Estimates from a network trained on simulations for possibly hypothetical materials

compound & symmetry & case & theory & remark & result \\
\hline
Tl9VW3SeO18 & P3m1 & - & ML-r2SCAN & - & mean electron mass 1.77 electron masses \\
CaHf2MnSe6 & C2 & - & ML-HSE06 with spin-orbit coupling & - & estimated band gap 1.59 eV \\
C3Sc4 & I-43d & In_Sc defect, at the chemical potential limit most favorable to the defect & ML-r²SCAN with HSE06 band edges & further charges may be stable & formation energy with Fermi level in mid gap 1.78 eV \\
Ba2MgAl7 & P-4m2 & (102) surface & ML-r²SCAN+rVV10 & - & work function 3.56 eV \\